ML-r²SCAN+rVV10 predicts that Dy3CuGeSe7 [Pca21] has an elastic stiffness C66 of 33.8 GPa.
ML-r2SCAN predicts that BaYSc7Ag2Te4 [#25] has an elastic stiffness C66 of 44.2 GPa.
ML-r2SCAN predicts that Sr6Ca10Al16Ir3Rh9 [F222] has an elastic stiffness C66 of 31.1 GPa.
ML-r2SCAN predicts that the La-Al-Rh compound La2AlRh2 [#71] has an elastic stiffness C66 of 23.6 GPa.